SnCoMgF6 [P312, No. 149], (10-12) surface | ML-r²SCAN+U | ionization energy 6.49 eV
ScYLu2C3 [P2221, No. 17], (011) surface | ML-r²SCAN+rVV10 | ionization energy 3.04 eV
Al3CuLa4O12 [C2/c, No. 15], (021) surface | ML-r²SCAN+U | ionization energy 6.17 eV
GaCoSe3 [Pnma, No. 62], (101) surface | ML-r²SCAN+rVV10 | ionization energy 5.37 eV
Cs3KTc2O8 [C2/m], (100) surface | ML-r²SCAN | ionization energy 2.27 eV
SnSiO3 [R-3, No. 148], (21-31) surface | ML-r²SCAN+rVV10 | ionization energy 5.55 eV
Mg9H36Ir2Rh4 [P-3, No. 147], (0001) surface | ML-r²SCAN | ionization energy 5.76 eV
MgAl2Te4 [I-4], (100) surface | ML-r²SCAN | ionization energy 5.68 eV
CuRb2P [Cmcm, No. 63], (100) surface | ML-r²SCAN+rVV10 | ionization energy 1.31 eV
Cd3Al5Mg2Li5Te15 [P21, No. 4], (100) surface | ML-r²SCAN+rVV10 | ionization energy 5.74 eV
Bi2AcCs3O6 [P-1, No. 2], (011) surface | ML-r²SCAN+rVV10 | ionization energy 3.68 eV
La2RbCsC4O12 [P2/c, No. 13], (010) surface | ML-r²SCAN+rVV10 | ionization energy 5.57 eV
CaI2 [P-3m1], (0001) surface | ML-r²SCAN+rVV10 | ionization energy 6.96 eV
LaOS [P21/c, No. 14], (011) surface | ML-r²SCAN | ionization energy 4.11 eV
Mg8Na6Te11 [P-1, No. 2], (001) surface | ML-r²SCAN | ionization energy 4.68 eV
CsNaWO4 [I-4], (100) surface | ML-r²SCAN | ionization energy 6.79 eV
Mg5MnS6 [C2/m], (110) surface | ML-r²SCAN+rVV10 | ionization energy 5.11 eV
Ba6CaH14 [R-3], (0001) surface | ML-r²SCAN | ionization energy 4.09 eV
Ga4MgP4O [R3m, No. 160], (11-20) surface | ML-r²SCAN+rVV10 | ionization energy 5.39 eV
bismuth orthoniobate (BiNbO4) [P3121, No. 152], (01-12) surface | ML-r²SCAN | ionization energy 7.25 eV
BaBi2Te4 [R-3m], (0001) surface | ML-r²SCAN+rVV10 | ionization energy 5.77 eV
YTm6P3S6 [P-31m, No. 162], (10-10) surface | ML-r²SCAN (remark: 4f levels left out) | ionization energy 4.86 eV
Hf2O5 [P21/c, No. 14], (100) surface | ML-r²SCAN+rVV10 | ionization energy 7.01 eV
Zn2SiO4 [Pnma], (001) surface | ML-r²SCAN | ionization energy 7.28 eV
Sr2AsBr [R-3m, No. 166], (01-18) surface | ML-r²SCAN | ionization energy 3.53 eV
Ba2MgB2S6 [R-3m, No. 166], (10-11) surface | ML-r²SCAN | ionization energy 5.21 eV
KMgMnInTe4 [P-1], (001) surface | ML-r²SCAN | ionization energy 4.67 eV
SnZn2SiN4 [Pc, No. 7], (010) surface | ML-r²SCAN | ionization energy 5.35 eV
BiK3Te3 [Pnma, No. 62], (111) surface | ML-r²SCAN+rVV10 | ionization energy 4.08 eV
Tl4Sb4TeS7 [P1, No. 1], (10-2) surface | ML-r²SCAN | ionization energy 4.92 eV
Cs4SrHgTe4 [I222], (010) surface | ML-r²SCAN+rVV10 | ionization energy 3.76 eV
barium tellurate (BaTeO4) [I41/a, No. 88], (001) surface | ML-r²SCAN | ionization energy 7.06 eV